Predictions of a model fitted to DFT for real and hypothetical materials (not calculations).

formula & theory & remark & unrelaxed work of separation [J/m²] \\
\hline
a-ZrO$_{2}$ covered by Tl$_{3}$Tc & ML-r2SCAN & a learned potential made the glass & 0.39 \\